Machine-learning estimates, not calculations

We ran estimated r2SCAN+rVV10 on I4/mmm NbPd3(001) on Pbam Bi2Al4O9(100) (remark: this method failed a lab check: work of separation) and found that its interfacial work of separation is 0.58 J/m2.

When dititanium nitride (210) deposited on aluminum phosphide (110) is calculated with estimated r2SCAN+rVV10 (remark: this method failed a lab check: work of separation), the interfacial work of separation is 2.48 J/m2.

We ran estimated r2SCAN+rVV10 on Ge$_2$ON$_2$ (110) deposited on SrCaSn (001) and found that its interfacial work of separation is 2.14 J/m2.

When TiRe (111) deposited on cubic zinc sulfide (111)A is calculated with estimated r2SCAN+rVV10 (remark: this method failed a lab check: work of separation), the interfacial work of separation is 2.69 J/m2.

When dirhodium phosphide (110) deposited on CoGa (110) is calculated with estimated r2SCAN+rVV10, the interfacial work of separation is 3.67 J/m2.

When I4/mmm In(110) on Fm-3m MnSe(100) is calculated with estimated r2SCAN+rVV10 (remark: this method failed a lab check: work of separation), the interfacial work of separation is 0.67 J/m2.

We ran estimated r2SCAN+rVV10 on Ti$_5$Al$_2$C$_3$ (0001) deposited on Ir$_4$Si$_5$ (001) and found that its interfacial work of separation is 4.55 J/m2.

We ran estimated r2SCAN+rVV10 on VRh$_3$ (100) deposited on IrGe (001) and found that its interfacial work of separation is 4.06 J/m2.

We ran estimated r2SCAN+rVV10 on P63/mmc Er(0001) on P63/mmc AuSn(0001) and found that its interfacial work of separation is 3.27 J/m2.

When Mo$_3$B$_2$ (110) deposited on magnesium hydride (100) is calculated with estimated r2SCAN+rVV10 (remark: this method failed a lab check: work of separation), the interfacial work of separation is 2.67 J/m2.

We ran estimated r2SCAN+rVV10 on HfMo$_2$ (100) deposited on platinum digermanide (010) and found that its interfacial work of separation is 3.69 J/m2.

When P4/mcc NbTe4(110) on P63/mmc Ru(0001) is calculated with estimated r2SCAN+rVV10, the interfacial work of separation is 1.96 J/m2.

When triiron silicide (110) deposited on cobalt(II) oxide (100) is calculated with estimated r2SCAN+rVV10 (remark: this method failed a lab check: work of separation), the interfacial work of separation is 1.06 J/m2.

When I4/mmm TiAl3(101) on I4/mcm Pt3Ge(101) is calculated with estimated r2SCAN+rVV10, the interfacial work of separation is 4.04 J/m2.

When I41/amd Mo2N(001) on P42/mnm MnF2(100) is calculated with estimated r2SCAN+rVV10 (remark: this method failed a lab check: work of separation), the interfacial work of separation is 1.24 J/m2.

When trimolybdenum silicide (111) deposited on CaAgP (0001) is calculated with estimated r2SCAN+rVV10 (remark: this method failed a lab check: work of separation), the interfacial work of separation is 1.84 J/m2.

We ran estimated r2SCAN+rVV10 on dicalcium silicate (010) deposited on Ge$_2$ON$_2$ (100) and found that its interfacial work of separation is 2.76 J/m2.

We ran estimated r2SCAN+rVV10 on TaMoN (001) deposited on YZn (110) and found that its interfacial work of separation is 2.17 J/m2.

We ran estimated r2SCAN+rVV10 on cerium (111) deposited on dinickel silicide (210) (remark: this method has passed no lab check, and failed one on pairs that react) and found that its interfacial work of separation is 3.25 J/m2.

We ran estimated r2SCAN+rVV10 on rhombohedral germanium telluride (11$\bar{2}$0) deposited on bismuth tetratitanate (201) and found that its interfacial work of separation is 0.41 J/m2.

We ran estimated r2SCAN+rVV10 on BaNbO$_3$ (100) deposited on palladium monotelluride (10$\bar{1}$1) and found that its interfacial work of separation is 1.31 J/m2.

We ran estimated r2SCAN+rVV10 on zirconium tritelluride (001) deposited on scandium trialuminide (111) and found that its interfacial work of separation is 0.9 J/m2.

We ran estimated r2SCAN+rVV10 on technetium (0001) deposited on molybdenum disilicide (001) and found that its interfacial work of separation is 4.4 J/m2.

When SrCaSn (100) deposited on aluminum fluoride (01$\bar{1}$2) is calculated with estimated r2SCAN+rVV10, the interfacial work of separation is 0.67 J/m2.